* Li2LaCeS4 in P2/m: ML-r2SCAN mh 23.8 m0
* monoclinic Ra3(BO3)2 in No. 12: ML-r2SCAN mh 2.76 m0
* monoclinic Rb2(Se2)N in No. 12: ML-r²SCAN+rVV10 mh 2.31 m0
* hexagonal RbYO2 in No. 194: ML-r²SCAN, averaged at 300 K, over all directions average hole effective mass 2.89 m0
* CuAsTeSe in R3m: ML-r²SCAN+rVV10 mh 0.50 m0
* tetragonal CuNi4O5 in No. 87: ML-r²SCAN+U mh 1.81 m0
* orthorhombic TiMn8Zn16Sn7O48 in No. 74: ML-r²SCAN+U mh 4.9 m0
* trigonal K12Ti2PbO12 in No. 143: ML-r2SCAN mh 28.8 m0
* rhombohedral Sr3TeO6 in No. 148: ML-r2SCAN mh 5.1 m0
* triclinic CuMg5Cl12 in No. 1: ML-r²SCAN+U+rVV10 mh 9.0 m0
* triclinic Ca8Mn15SiBP15 in No. 1, carriers: holes: ML-HSE06 with spin-orbit coupling where it matters, averaged at 300 K, over all directions average hole effective mass (HSE06) 2.95 m0
* Sr4Zn3F14 in P-62m: ML-r2SCAN mh 16.0 m0
* MgBeTe2 in Pmn21: ML-r²SCAN+rVV10 mh 0.57 m0
* hexagonal La3BeYS7 in No. 173: ML-r2SCAN mh 1.04 m0
* orthorhombic Mg3Ga4O9 in No. 35: an ML model of a calculation of effective masses (r²SCAN on HSE06's structure, without spin-orbit coupling) average hole effective mass 5.1 m0
* triclinic NaIn3CuPS8 in No. 1: ML-r²SCAN, averaged at 300 K, over all directions average hole effective mass 2.74 m0